Q: What does ML-r2SCAN shifted to the HSE06 gap give for AmBiO2S (space group No. 8)?
A: The Abbe number is 11.7.

Task: estimate the ML-r2SCAN+rVV10 shifted to the HSE06 gap result for BaAu2F12 (space group C2).
Answer: Abbe number 25.1

Task: estimate the ML-r2SCAN+rVV10 shifted to the HSE06 gap result for C12H8N4CuO2 (space group P21/c).
Answer: Abbe number 21.7

Task: estimate the ML-r2SCAN shifted to the HSE06 gap result for Na2Li2HfO4 (space group C2/m).
Answer: Abbe number 42.6

Task: estimate the ML-r2SCAN+rVV10 shifted to the HSE06 gap result for Mn(SO4)2 (space group C2/m).
Answer: Abbe number 8.1

Q: What does ML-r2SCAN+rVV10 shifted to the HSE06 gap give for NaSrBr3 (space group Pm-3m)?
A: The Abbe number is 33.0.

Q: What does ML-r2SCAN shifted to the HSE06 gap give for AlBiGa2O6 (space group No. 15)?
A: The Abbe number is 26.5.

Q: What does ML-r2SCAN shifted to the HSE06 gap give for B12Cs5H18P3Zn6 (space group No. 2)?
A: The Abbe number is 20.2.

Q: What does ML-r2SCAN+rVV10 shifted to the HSE06 gap give for H16N8O4 (space group No. 79)?
A: The Abbe number is 56.3.

Q: What does ML-r2SCAN shifted to the HSE06 gap give for AgLi3Lu4O32W8 (space group No. 41)?
A: The Abbe number is 31.5.

Task: estimate the ML-r2SCAN shifted to the HSE06 gap result for Cs2F6Pd (space group No. 150).
Answer: Abbe number 42.0

Task: estimate the ML-r2SCAN+rVV10 shifted to the HSE06 gap result for H17NO4SSe13 (space group No. 4).
Answer: Abbe number 8.8

Q: What does ML-r2SCAN+rVV10 shifted to the HSE06 gap give for Ac3Br4I8Y (space group No. 63)?
A: The Abbe number is 19.6.

Task: estimate the ML-r2SCAN shifted to the HSE06 gap result for CsF8LiU (space group No. 82).
Answer: Abbe number 29.8

Q: What does ML-r2SCAN shifted to the HSE06 gap give for K2Mg6Np2NbAs4O24 (space group P-1)?
A: The Abbe number is 42.0.

Task: estimate the ML-r2SCAN shifted to the HSE06 gap result for F11LuZr2 (space group No. 72).
Answer: Abbe number 81

Task: estimate the ML-r2SCAN shifted to the HSE06 gap result for Ba2La2NdO7SbSe2 (space group No. 4).
Answer: Abbe number 21.0

Q: What does ML-r2SCAN shifted to the HSE06 gap give for F8O4UWZn2 (space group No. 15)?
A: The Abbe number is 39.7.

Task: estimate the ML-r2SCAN shifted to the HSE06 gap result for Ac4MgSi3O13 (space group P63).
Answer: Abbe number 57.9

Task: estimate the ML-r2SCAN+rVV10 shifted to the HSE06 gap result for C11H11F3S2 (space group No. 2).
Answer: Abbe number 15.0

Task: estimate the ML-r2SCAN shifted to the HSE06 gap + SOC result for Rb2TlCa2F7 (space group P-1).
Answer: Abbe number 42.6

Q: What does ML-r2SCAN shifted to the HSE06 gap give for La8SeS3O8 (space group I4mm)?
A: The Abbe number is 18.5.

Task: estimate the ML-r2SCAN+rVV10 shifted to the HSE06 gap result for FrI3Zn (space group No. 36).
Answer: Abbe number 22.2

Task: estimate the ML-r2SCAN shifted to the HSE06 gap result for GeSi31O64 (space group C2).
Answer: Abbe number 86

Q: What does ML-r2SCAN shifted to the HSE06 gap give for AgBaH7Zr (space group No. 5)?
A: The Abbe number is 11.1.

Q: What does ML-r2SCAN shifted to the HSE06 gap give for Ga3La2NO12Sc4 (space group No. 2)?
A: The Abbe number is 31.6.

Task: estimate the ML-r2SCAN shifted to the HSE06 gap result for Fe2Ga2O9Sb2 (space group No. 55).
Answer: Abbe number 18.0

Q: What does ML-r2SCAN shifted to the HSE06 gap give for BCsO4Pu (space group No. 107)?
A: The Abbe number is 24.1.

Q: What does ML-r2SCAN+rVV10 shifted to the HSE06 gap give for BaFe2Br12 (space group P-4m2)?
A: The Abbe number is 5.07.

Q: What does ML-r2SCAN shifted to the HSE06 gap give for AgFSeZn (space group No. 186)?
A: The Abbe number is 10.7.

Task: estimate the ML-r2SCAN+rVV10 shifted to the HSE06 gap result for MgCo2F10 (space group Ibam).
Answer: Abbe number 12.1

Task: estimate the ML-r2SCAN+U shifted to the HSE06 gap result for Mn5Cr4O12 (space group P-1).
Answer: Abbe number 11.3